Surrogate-model predictions

Substitutional Mg on the Si sublattice paired with a F_i interstitial in 4H-SiC was studied in ML-HSE06, where its binding energy (positive if they attract) (Mg_Si(0) + F_i(+1) → Mg_Si–F_i(+1)) equals 1.86 eV.
As substituting for O paired with substitutional Ti on the Hf sublattice in Hf0.5Zr0.5O2 in hafnia's polar orthorhombic form, with Hf and Zr in alternate (001) planes was studied in surrogate HSE06, where its binding energy (attraction positive) for As_O(+3) + Ti_Hf(0) → As_O–Ti_Hf(+3) equals 1.43 eV.
A complex of a single H interstitial and interstitial C at nearest-neighbour separation in monoclinic HfO2 (P21/c) was studied in surrogate HSE06 (remark: shallow levels aren't counted), where its energy of the +5/+3 transition below the conduction band bottom equals 3.34 eV.
Within ML-predicted HSE06, a nearest-neighbor pair of an As atom occupying a Si site and an Ag_Si substitution in zinc-blende SiGe (an ordered alloy) (remark: shallow levels aren't counted) is found to have a ε(0/-1) − E_V of 0.57 eV.
Within estimated r2SCAN, W atom at an interstitial site in the +1 charge state in Al2O3 (θ-phase) is found to have a migration barrier of 0.88 eV.
Within estimated HSE06, interstitial Co with the Ga interstitial as its nearest neighbour in β-Ga2O3 (remark: shallow levels aren't counted) is found to have a position of the +5/+4 level above the VBM of 1.87 eV.
Interstitial C beside Si substituting for In in zinc-blende InP was studied in surrogate HSE06 (remark: shallow levels aren't counted), where its transition level above valence band (+1/0) equals 0.88 eV.
Within ML-r2SCAN, mobile interstitial Mo [0] in Sc2O3 (Ia-3) (bixbyite) is found to have a long-range migration barrier of 1.94 eV.
A complex of Mn at a Ga site and Sn replacing a Ga atom in ZB GaAs was studied in surrogate HSE06 (remark: shallow levels aren't counted), where its transition level for +1/0 relative to the VBM equals 0.13 eV.
A Cl_i interstitial paired with interstitial fluorine in diamond was studied in surrogate HSE06, where its binding energy for all-neutral constituents equals 5.35 eV.
Within ML-r2SCAN, Fe migration by the vacancy mechanism in Si (Fd-3m) (diamond-cubic, on Si's site, paired with a vacancy of Si, charge -2) is found to have an activation energy for migration of 1.56 eV.
Within ML-r2SCAN, Mn atom at an interstitial site [0] in LiTaO3 (rhombohedral) is found to have a migration barrier of 0.77 eV.
Within estimated HSE06, mobile interstitial N [+2] in rutile GeO2 is found to have a rate-limiting migration barrier of 1.7 eV.
Within ML-estimated HSE06, a complex of substitutional Sr on the Si site and Zn occupying one Si site at nearest-neighbour separation in α-quartz SiO2 (remark: shallow levels aren't counted) is found to have a location of ε(0/-1) above the valence band edge of 2.73 eV.
Within ML-estimated r2SCAN, S(i) in charge state 0 in zinc-blende AlAs is found to have a migration barrier of 1.07 eV.
Within surrogate HSE06, the Mn_B-S_N complex in h-BN (P63/mmc) is found to have a pair binding energy at total charge -1 of 1.94 eV.
Within ML-HSE06, a complex of Si replacing a Zn atom and a Na atom at an interstitial site in zinc-blende ZnTe is found to have a binding energy (positive if they attract) (Si_Zn(0) + Na_i(+1) → Si_Zn–Na_i(+1)) of 0.33 eV.
Within ML-HSE06, Sb on In's site next to a vacancy of In in bixbyite In2O3 is found to have a complex binding energy for total charge -1 of 2.49 eV.
Within ML-predicted HSE06, a complex of a Co interstitial and a Co atom at an interstitial site in 2H-MoS2 (P63/mmc) (remark: shallow levels aren't counted) is found to have a +1/0 charge-state transition energy above the VBM of 0.97 eV.
F on N's site next to Mo on Si's site in orthorhombic Si2N2O was studied in estimated HSE06 (remark: shallow levels aren't counted), where its ε(-2/-3) − E_V equals 6.12 eV.
Within surrogate HSE06, P replacing an O atom next to Sc on the Si site in hafnon (HfSiO4) is found to have a complex binding energy for total charge 0 of 0.99 eV.
A Ta atom occupying a W site paired with a F interstitial in bulk 2H-WSe2 was studied in ML-HSE06 (remark: shallow levels aren't counted), where its thermodynamic charge transition level (-1/-2) from the valence band equals 0.37 eV.
Mobile interstitial Ru carrying total charge +1 in ZnSe (zinc-blende) was studied in ML-r2SCAN, where its diffusion barrier equals 0.78 eV.
Within ML-estimated DFT-HSE06, a complex of a Hf atom occupying a Si lattice site and a vanadium interstitial defect in β-Si3N4 (remark: shallow levels aren't counted) is found to have a (0/−1) level relative to the valence band maximum of 4.2 eV.
A nearest-neighbor pair of zirconium substituting for magnesium and substitutional gallium on the magnesium sublattice in MgO (Fm-3m) was studied in surrogate HSE06 (remark: shallow levels aren't counted), where its depth of the +1/0 level below the CBM equals 1.23 eV.
La replacing a Zr atom next to Na replacing a Zr atom in monoclinic ZrO2 (P21/c) was studied in ML-estimated HSE06, where its defect-pair binding energy for La_Zr(-1) + Na_Zr(-1) → La_Zr–Na_Zr(-2) equals 0.53 eV.
Te-site F with an adjacent Te vacancy in charge state +1 in zinc-blende CdTe was studied in ML-estimated r2SCAN, where its energy barrier for diffusion (excluding formation) equals 1.54 eV.
Within ML-estimated HSE06, Be on Ga's site next to interstitial H in wurtzite GaN is found to have an energy released by the reaction Be_Ga(-1) + H_i(+1) → Be_Ga–H_i(0) of 1.64 eV.